Machine-learning estimates for materials that may not exist:

non-crystalline Te$_{0.59}$Hf$_{0.41}$O$_{2}$ by ML-r²SCAN with HSE06's shift (remark: a learned potential made the glass; this method failed a lab check) => estimated Tauc optical gap 3.80 eV
SrY$_{2}$S$_{4}$ [Pnma, orthorhombic] by ML-r2SCAN meta-GGA => static dielectric constant ε$_{0}$ 15.1
ZrPdAgAu [Pmn2$_{1}$, orthorhombic], (010) face by ML-r2SCAN meta-GGA => electron work function 4.38 eV
DyLaB$_{2}$S$_{6}$ [R-3, rhombohedral] by ML-r2SCAN meta-GGA => hole mass 1.14 mₑ
LaY$_{3}$Si$_{20}$ [Immm, orthorhombic] by ML-GGA-PBEsol => bulk modulus B 93 GPa
HfMgCoSnAs$_{4}$ [P-6c2, hexagonal] by ML-r²SCAN+rVV10 => formation enthalpy -0.40 eV per atom
Y8Co6Sn3Ru [P1] by ML-r2SCAN meta-GGA => free-carrier plasma frequency 1.31 eV
Sc$_{2}$FeSi$_{2}$ [C2/m, monoclinic], (20-1) face by ML-r2SCAN meta-GGA => electron work function 3.14 eV
LiHgGaGeP4 [I-4], (102) surface, from the bulk band edges by ML-HSE06 hybrid DFT => valence band maximum below the vacuum level 5.38 eV
Mg$_{5}$NiPd$_{4}$ [P-3, trigonal] by ML-r2SCAN meta-GGA => formation enthalpy -0.55 eV per atom
film of VNi$_{2}$Ga on β-Ga$_{2}$O$_{3}$(100) by ML-r²SCAN with HSE06 band edges (remark: this method failed a lab check) => electron barrier height 0.32 eV
Pm-3m HoMg(100) deposited on Fm-3m CdF$_{2}$(111), lattice match 3 by ML-r²SCAN+rVV10 with HSE06 band edges (remark: this method failed a lab check; 4f levels left out) => electron barrier height 0.05 eV
monolayer Sb2Te3 on Ga(010) by ML-r²SCAN+rVV10 => unrelaxed work of separation W$_{sep}$ 0.78 J/m^2
Gd2W3O12 [Ia-3d] by ML-HSE06 hybrid DFT => ε$_{inf}$ 2.76
BaMgF$_{4}$ [Cmc2$_{1}$, orthorhombic], Al replacing Mg by ML-r²SCAN with HSE06 band edges (remark: further charges may be stable) => (+1/0) thermodynamic transition level above the valence band edge 8.24 eV
Ga$_{2}$AsSb with a Ge$_{0.8}$Zr$_{0.2}$O$_{2}$ overlayer by ML-r²SCAN with hybrid band edges (remark: a learned potential made the glass; this method failed a lab check) => electron tunneling barrier 1.53 eV